These calculated values have been blurred a little, so none is exact

Calculations on the 1NN complex of Si on the Hf sublattice with Al substituting for Si in hafnon, HfSiO4 with approximate HSE06 (remark: Al_Si–Si_Hf can rearrange into a lower defect) yield a -1/-2 charge-state transition energy above the VBM of 5.57 eV.
With approximate HSE06, we obtain for a vacant Ge site beside a Sn atom occupying a Ge site in zinc-blende SiGe (space group F-43m) (an ordered alloy) (remark: Sn_Ge–v_Ge(0) can rearrange into a lower defect; Sn_Ge–v_Ge(-1) can rearrange into a lower defect) a E(0/-1) − E_VBM of 0.51 eV.
With approximate HSE06, we obtain for C in place of one O atom paired with Sc in place of one Hf atom in HfZrO4 (space group Pc) (an ordered alloy) a transition level above valence band (+2/+1) of 3.1 eV.
With approximate HSE06, we obtain for a vacancy on the Mo sublattice immediately neighbouring the Ti-on-Mo substitution in bulk 2H-MoS2 a -1/-2 level relative to the VBM of 0.65 eV.